Estimates for ideal, clean interfaces

Crystal & Theory & Remark & Work of separation [J/m2] \\
\hline
Be$_{2}$C(111) covered by Tb(0001) & ML-predicted r2SCAN+rVV10 & this method failed a lab check: work of separation & 1.88 \\
P63/mmc La(0001) on Pm-3m LaSn3(100) & ML-predicted r2SCAN+rVV10 & - & 2.35 \\